crystalline Al₃Hf on a-HfO₂
functional: ML-DFT (r2SCAN)
remark: a learned potential made the glass
unrelaxed interfacial separation energy per unit area: 2.2 J/m2

Ca₃In on a-ZrO₂, with 2 O/nm² at the interface
functional: ML-DFT (r2SCAN)
remark: a learned potential made the glass
unrelaxed interfacial separation energy per unit area: 3.6 J/m2

Mo₃Nb on a-HfO₂, with 7 O/nm² at the interface
functional: ML-DFT (r2SCAN)
remark: a learned potential made the glass
unrelaxed interfacial separation energy per unit area: 3.0 J/m2

Zn₃Zr on a-SiO₂
functional: ML-DFT (r2SCAN)
remark: a learned potential made the glass
unrelaxed interfacial separation energy per unit area: 0.5 J/m2

HfPd on a-SiO₂
functional: ML-DFT (r2SCAN)
remark: a learned potential made the glass
unrelaxed interfacial separation energy per unit area: 1.9 J/m2

largely disordered PtY on a-ZrO₂
functional: ML-DFT (r2SCAN)
remark: a learned potential made the glass
unrelaxed interfacial separation energy per unit area: 4.1 J/m2

crystalline NbTiC2 on amorphous HfO2
functional: ML-DFT (r2SCAN)
remark: a learned potential made the glass
unrelaxed interfacial separation energy per unit area: 1.6 J/m2

Mo₃Ag on a-Al₂O₃
functional: ML-DFT (r2SCAN)
remark: a learned potential made the glass
unrelaxed interfacial separation energy per unit area: 1.1 J/m2

BiMn on amorphous Al2O3
functional: ML-DFT (r2SCAN)
remark: a learned potential made the glass
unrelaxed interfacial separation energy per unit area: 0.1 J/m2

WRu on a-HfO₂
functional: ML-DFT (r2SCAN)
remark: a learned potential made the glass
unrelaxed interfacial separation energy per unit area: 2.4 J/m2

crystalline Ti₃HfN₄ on a-Al₂O₃
functional: ML-DFT (r2SCAN)
remark: a learned potential made the glass
unrelaxed interfacial separation energy per unit area: 1.4 J/m2

Sc₃Ti on a-Al₂O₃
functional: ML-DFT (r2SCAN)
remark: a learned potential made the glass
unrelaxed interfacial separation energy per unit area: 4.5 J/m2

crystalline Ti₃Zr on a-HfO₂
functional: ML-DFT (r2SCAN)
remark: a learned potential made the glass
unrelaxed interfacial separation energy per unit area: 4.4 J/m2

V₃Ni on a-Al₂O₃
functional: ML-DFT (r2SCAN)
remark: a learned potential made the glass
unrelaxed interfacial separation energy per unit area: 2.5 J/m2

Rh₃V on a-ZrO₂
functional: ML-DFT (r2SCAN)
remark: a learned potential made the glass
unrelaxed interfacial separation energy per unit area: 2.2 J/m2

largely disordered Zr₃Zn on a-HfO₂, with 2 O/nm² at the interface
functional: ML-DFT (r2SCAN)
remark: a learned potential made the glass
unrelaxed interfacial separation energy per unit area: 3.7 J/m2

MgPb on a-HfSiO₄, with 2 O/nm² at the interface
functional: ML-DFT (r2SCAN)
remark: a learned potential made the glass
unrelaxed interfacial separation energy per unit area: 1.6 J/m2

crystalline AlCr on a-HfSiO₄, with 4.5 O/nm² at the interface
functional: ML-DFT (r2SCAN)
remark: a learned potential made the glass
unrelaxed interfacial separation energy per unit area: 1.6 J/m2

crystalline RhN on amorphous Al2O3 with 4.5 O/nm² between them
functional: ML-DFT (r2SCAN)
remark: a learned potential made the glass
unrelaxed interfacial separation energy per unit area: 2.2 J/m2

LaPb on a-Al₂O₃, with 4.5 O/nm² at the interface
functional: ML-DFT (r2SCAN)
remark: a learned potential made the glass
unrelaxed interfacial separation energy per unit area: 2.8 J/m2

Nb3Y on amorphous HfSiO4
functional: ML-DFT (r2SCAN)
remark: a learned potential made the glass
unrelaxed interfacial separation energy per unit area: 2.5 J/m2

largely disordered TiZn on amorphous HfO2 with 7 O/nm² between them
functional: ML-DFT (r2SCAN)
remark: a learned potential made the glass
unrelaxed interfacial separation energy per unit area: 3.6 J/m2

crystalline Ti₃ZrN₄ on a-ZrO₂, with 2 O/nm² at the interface
functional: ML-DFT (r2SCAN)
remark: a learned potential made the glass
unrelaxed interfacial separation energy per unit area: 3.7 J/m2

crystalline NbTiN₂ on a-HfSiO₄
functional: ML-DFT (r2SCAN)
remark: a learned potential made the glass
unrelaxed interfacial separation energy per unit area: 1.1 J/m2